% IPd2Ge: ML-estimated characteristic Debye temperature = 154 K